Estimated by a model fitted to DFT

monoclinic HfO2, Fe on Hf's site next to a vacancy of O by ML-estimated HSE06 → binding energy of the pair in charge state -3 0.33 eV